Values estimated by a neural network (not first-principles results).

Si2Sb2Pb9Se13 (P2_1/m)
functional: ML-r²SCAN+rVV10 shifted to the HSE06 gap
direct optical absorption onset E_onset at 10 μm⁻¹: 1.88 eV

Cu4IrNb3O12 (R-3)
functional: ML-r²SCAN+U
saturation magnetization: 0.039 T

K3AuH4 (Cmmm)
functional: ML-DFT (r2SCAN)
r2SCAN band gap without spin-orbit coupling: 2.46 eV

CaFe2O4-type strontium yttrium oxide, evaluated at temperature T = 300 K
functional: ML-DFT (r2SCAN)
lattice thermal conductivity: 4.3 W/(m K)